Ca3Hf2O7 [Ccce], (110) surface, from the bulk band edges by ML-r2SCAN → ionisation energy 5.72 eV
Ti7GeO16 [#71], (100) surface plane, from the bulk band edges by ML-HSE06 → ionisation energy 8.31 eV
CaPt2S3 [#92], (100) surface plane, from the bulk band edges by ML-r2SCAN → ionisation energy 4.82 eV
CuSi(AsO4)2 [P21/m], (010) surface, from the bulk band edges by ML-HSE06 → ionisation energy 9.64 eV